Estimates for ideal, clean interfaces

compound, functional, remark, separation work [J/m^2]
cubic PtAl (111)/cubic C (111) stack, ML-r2SCAN+rVV10, this method failed a lab check: work of separation, 3.93
bcc Cr (100)/tetragonal SnO2 (101) stack, ML-r2SCAN+rVV10, this method failed a lab check: work of separation, 4.5
B2 TbZn (111)/cubic LaS (100) stack, ML-r2SCAN+rVV10, -, 1.56
tetragonal HfH2 (101)/CrVO4-type InVO4 (010) stack, ML-r2SCAN+rVV10, this method failed a lab check: work of separation, 1.97
trigonal Ti3O (10-11)/fcc Cu (111) stack, ML-r2SCAN+rVV10, -, 3.5
cubic ScSb (100)/monoclinic CoGe (001) stack, ML-r2SCAN+rVV10, -, 2.24
hexagonal WC (10-10)/tetragonal PbClF (001) stack, ML-r2SCAN+rVV10, this method failed a lab check: work of separation, 0.31
hexagonal WC (10-11)/cubic CoSi2 (110) stack, ML-r2SCAN+rVV10, -, 4.12
CsCl-type VTc (111)/orthorhombic Cu2GeTe3 (121) stack, ML-r2SCAN+rVV10, -, 3.21
hexagonal Cd (0001)/trigonal AgScSe2 (0001) stack, ML-r2SCAN+rVV10, this method failed a lab check: work of separation, 1.19
L12 VRh3 (100)/CuAu-I-type MnPt (110) stack, ML-r2SCAN+rVV10, -, 4.56
orthorhombic Nb2B3 (010)/hexagonal LaBr3 (10-10) stack, ML-r2SCAN+rVV10, this method failed a lab check: work of separation, 0.73
hexagonal SrPd5 (11-21)/cubic LaNi2 (111) stack, ML-r2SCAN+rVV10, -, 3.33
body-centered cubic Na (100)/cubic LaMg2 (110) stack, ML-r2SCAN+rVV10, -, 0.88
rhombohedral Ti8C5 (0001)/orthorhombic Fe3C (010) stack, ML-r2SCAN+rVV10, -, 4.77
cubic Li2S (111)/hexagonal CdS (10-10) stack, ML-r2SCAN+rVV10, -, 0.67
MgCu2-type YPt2 (110)/orthorhombic CaTiO3 (100) stack, ML-r2SCAN+rVV10, this method failed a lab check: work of separation, 1.89
cubic LuRh2 (110)/cubic GaSb (110) stack, ML-r2SCAN+rVV10, this method failed a lab check: work of separation, 2.63
Pnma Cr3C(001) on I4/mcm Fe2B(101), ML-r2SCAN+rVV10, -, 5.69
tetragonal CuAu (101)/cubic GaN (100) stack, ML-r2SCAN+rVV10, this method failed a lab check: work of separation, 2.93
cubic Ir (100)/tetragonal NbAs (103) stack, ML-r2SCAN+rVV10, -, 3.87
ζ-Fe2N-type W2C (101)/face-centered cubic Pb (111) stack, ML-r2SCAN+rVV10, -, 2.6
Pu2C3-type Y2C3 (110)/cubic CaS (100) stack, ML-r2SCAN+rVV10, this method failed a lab check: work of separation, 1.03
L12 VRh3 (110)/tetragonal Mo2B (101) stack, ML-r2SCAN+rVV10, -, 6.19